Output of a DFT surrogate (not simulated directly).

orthorhombic BaPd(010)/H-phase Ti2AlN(10-10) junction | ML-r2SCAN+rVV10 (remark: this method failed a lab check) | work of separation (WoS): 1.0 J/m^2
monoclinic molybdenum dioxide (10-1)/cubic zinc ferrite (111) junction | ML-r2SCAN+rVV10 (remark: this method failed a lab check) | work of separation (WoS): 1.4 J/m^2
hexagonal Hf5Si3(0001)/β-Co(100) junction, coincidence cell 4 | ML-r2SCAN+rVV10 (remark: this method failed a lab check) | work of separation (WoS): 4.1 J/m^2
tetragonal tin dioxide (101)/C-type lutetium pyrosilicate (110) junction | ML-r2SCAN+rVV10 (remark: this method failed a lab check) | work of separation (WoS): 1.7 J/m^2
rutile-type iridium oxide (110)/orthorhombic disilicon dinitride oxide (100) junction | ML-r2SCAN+rVV10 (remark: this method failed a lab check) | work of separation (WoS): 3.0 J/m^2
NiAs-type rhodium monotelluride (10-10)/B3 aluminum antimonide (110) junction | ML-r2SCAN+rVV10 (remark: this method failed a lab check) | work of separation (WoS): 1.0 J/m^2
rhombohedral MgB9N(0001)/cubic scandium trialuminide (110) junction | ML-r2SCAN+rVV10 (remark: this method failed a lab check) | work of separation (WoS): 2.8 J/m^2
orthorhombic hafnium disilicide (010)/tetragonal barium peroxide (001) junction | ML-r2SCAN+rVV10 (remark: this method failed a lab check) | work of separation (WoS): 4.2 J/m^2
tetragonal silver aluminum selenide (101)/orthorhombic Sr3Sn2O7(100) junction | ML-r2SCAN+rVV10 (remark: this method failed a lab check) | work of separation (WoS): 0.9 J/m^2
I-42d SiO2(100) on Pa-3 PdAs2(100) | ML-r2SCAN+rVV10 (remark: this method failed a lab check) | work of separation (WoS): 1.4 J/m^2
orthorhombic copper germanium telluride (101)/cubic silicon(111) junction | ML-r2SCAN+rVV10 (remark: this method failed a lab check) | work of separation (WoS): 1.8 J/m^2
rhombohedral B13C2(01-12)/hexagonal magnesium(0001) junction, coincidence cell 3 | ML-r2SCAN+rVV10 (remark: this method failed a lab check) | work of separation (WoS): 2.7 J/m^2
I4/mcm Ta2B(001) on Pnma NiSi(011), fit 3 | ML-r2SCAN+rVV10 (remark: this method failed a lab check) | work of separation (WoS): 4.3 J/m^2
tetragonal tin(110)/tetragonal strontium orthotitanate (001) junction, coincidence cell 2 | ML-r2SCAN+rVV10 (remark: this method failed a lab check) | work of separation (WoS): 0.7 J/m^2
tetragonal lanthanum oxyfluoride (001)/monoclinic AlGa3N4(010) [wurtzite (11-20)] junction | ML-r2SCAN+rVV10 (remark: this method failed a lab check) | work of separation (WoS): 2.0 J/m^2
trigonal Mg3Nb6O11(10-10)/D0a Cu3Al(001) junction | ML-r2SCAN+rVV10 (remark: this method failed a lab check) | work of separation (WoS): 2.0 J/m^2
orthorhombic Ca3GeO(001)/orthorhombic Cu3Sn(001) junction | ML-r2SCAN+rVV10 (remark: this method failed a lab check) | work of separation (WoS): 1.5 J/m^2
Pm-3m BaZrO3(100) on Pm-3m Cu3Au(100) | ML-r2SCAN+rVV10 (remark: this method failed a lab check) | work of separation (WoS): 1.6 J/m^2
cubic cadmium selenide (110)/ε-Cu15Si4(110) junction | ML-r2SCAN+rVV10 (remark: this method failed a lab check) | work of separation (WoS): 1.4 J/m^2
P63/mmc NbSe2(0001) on C2/c LuNbO4(010) | ML-r2SCAN+rVV10 (remark: this method failed a lab check) | work of separation (WoS): 0.4 J/m^2
tetragonal tristrontium silicate (101)/cubic potassium chloride (100) junction, coincidence cell 2 | ML-r2SCAN+rVV10 (remark: this method failed a lab check) | work of separation (WoS): 0.5 J/m^2
R-3m RbLuSe2(10-14) on Cmce Bi2TeO6(010) | ML-r2SCAN+rVV10 (remark: this method failed a lab check) | work of separation (WoS): 1.2 J/m^2
body-centered cubic lithium(111)/hexagonal dihafnium sulfide (0001) junction | ML-r2SCAN+rVV10 (remark: this method failed a lab check) | work of separation (WoS): 2.3 J/m^2
P63/m Si3N4(10-10) on I-42d SiO2(001) | ML-r2SCAN+rVV10 (remark: this method failed a lab check) | work of separation (WoS): 3.0 J/m^2
half-Heusler YNiSb(100)/cubic aluminum arsenide (110) junction | ML-r2SCAN+rVV10 (remark: this method failed a lab check) | work of separation (WoS): 1.3 J/m^2
hexagonal LaCu2(10-11)/orthorhombic indium monosulfide (010) junction | ML-r2SCAN+rVV10 (remark: this method failed a lab check) | work of separation (WoS): 2.1 J/m^2
Fm-3m LuS(100) on P42/nmc HfO2(101) | ML-r2SCAN+rVV10 (remark: this method failed a lab check) | work of separation (WoS): 1.4 J/m^2
CsCl-type VTc(110)/sulvanite-type copper tantalum telluride (110) junction | ML-r2SCAN+rVV10 (remark: this method failed a lab check) | work of separation (WoS): 2.1 J/m^2
trigonal magnesium antimonide (10-11)/cubic strontium titanate (100) junction | ML-r2SCAN+rVV10 (remark: this method failed a lab check) | work of separation (WoS): 1.3 J/m^2
hexagonal Yb3Si5(10-10)/orthorhombic nickel monosilicide (111) junction | ML-r2SCAN+rVV10 (remark: this method failed a lab check) | work of separation (WoS): 2.9 J/m^2
cubic calcium telluride (100)/cubic Pd16S7(110) junction | ML-r2SCAN+rVV10 (remark: this method failed a lab check) | work of separation (WoS): 1.5 J/m^2
titanium dioxide (112) [I41/amd]/hexagonal molybdenum diselenide (0001) junction | ML-r2SCAN+rVV10 (remark: this method failed a lab check) | work of separation (WoS): 0.3 J/m^2